Learned estimates of DFT results for real and hypothetical materials:

Task: estimate the ML-r²SCAN+rVV10 result for hexagonal Ce5Sb3 (P6_3/mcm, hexagonal).
Answer: dip reflectivity R_dip 35.0 %

Q: What does ML-r2SCAN meta-GGA give for tetragonal La3AgAu2 (P4/mmm, tetragonal)?
A: The dip reflectivity R_dip is 51.2 %.